Machine-learning estimates, not calculations

A complex of interstitial Co and a Ga vacancy defect in zinc blende gallium(III) arsenide (space group F-43m) was studied in ML-HSE06, where its binding energy Eb for (Vac_Ga-Co_i)[0] from Vac_Ga[-1] + Co_i[+1] (positive = bound) equals 0.96 eV.

Within estimated HSE06, a complex of a substitutional Mg dopant and a substitutional Bi dopant in c-silicon is found to have a binding energy Eb for (Bi_Si-Mg_Si)[+1] from Bi_Si[+1] + Mg_Si[0] (positive = bound) of 0.87 eV.

Ge on Ga's site next to interstitial Ga in wurtzite GaN (space group P63mc) was studied in surrogate HSE06, where its binding energy Eb for (Ge_Ga-Ga_i)[+2] from Ge_Ga[+1] + Ga_i[+1] (positive = bound) equals -0.23 eV.

A complex of interstitial Ni and interstitial Al in w-aluminum nitride was studied in ML-estimated HSE06, where its binding energy Eb for (Al_i-Ni_i)[0] from Al_i[0] + Ni_i[0] (positive = bound) equals 1.29 eV.

A complex of a N-on-O substitution and a Cu-on-Al substitution in θ-aluminum oxide was studied in ML-estimated HSE06, where its binding energy Eb for (Cu_Al-N_O)[+3] from Cu_Al[0] + N_O[+3] (positive = bound) equals 2.57 eV.

Be on Sr's site next to In on Ti's site in tetragonal SrTiO3 (space group I4/mcm) was studied in ML-HSE06, where its binding energy Eb for (Be_Sr-In_Ti)[-1] from Be_Sr[0] + In_Ti[-1] (positive = bound) equals 0.1 eV.

A complex of interstitial O and a B-on-C substitution in 3C-silicon carbide was studied in ML-estimated HSE06, where its binding energy Eb for Fermi level at the valence band maximum (positive = bound) equals 2.53 eV.

Within ML-HSE06, a complex of interstitial Li and an Al-on-Si substitution in beta-silicon nitride is found to have a binding energy Eb for neutral defects (positive = bound) of 5.33 eV.

Within surrogate HSE06, a complex of a Sr-on-Hf substitution and a Se-on-O substitution in m-hafnia is found to have a binding energy Eb for Fermi level in the middle of the gap (positive = bound) of 0.48 eV.

Within surrogate HSE06, a complex of a Fe-on-Cd substitution and an As-on-Te substitution in zinc blende cadmium telluride is found to have a binding energy Eb for Fermi level in the middle of the gap (positive = bound) of 0.13 eV.

A complex of a Sr-on-In substitution and a Ca-on-Ga substitution in monoclinic InGaZnO4 (IGZO) (space group P2/m) (ordered alloy) was studied in estimated HSE06, where its binding energy Eb for neutral defects (positive = bound) equals 0.26 eV.

A complex of a P-on-Se substitution and a Cd-on-W substitution in 2H-tungsten diselenide was studied in ML-HSE06, where its binding energy Eb for (Cd_W-P_Se)[0] from Cd_W[0] + P_Se[0] (positive = bound) equals 0.61 eV.